Calculated results with some random noise added

[approximate r2SCAN] HfO2, Pd interstitial, q = 0, monoclinic: hopping barrier for long-range diffusion (within the (1 0 0) plane) = 2.54 eV
[approximate HSE06] sapphire (Al2O3), F at a site normally held by O paired with the C_Al substitutional defect at nearest-neighbour distance (remark: C_Al–F_O can rearrange into a lower defect): ε(+1/0) measured down from the conduction band edge = 4.15 eV
[approximate HSE06] 3C-SiC in F-43m, O at a site normally held by C adjacent to substitutional O on the C site: complex binding energy, O_C(+2) + O_C(+2) → O_C–O_C(+4) = -1.21 eV
[approximate HSE06] wurtzite GaN, nearest-neighbor pair of a H_i interstitial and a C_N substitution: neutral binding energy = 3.26 eV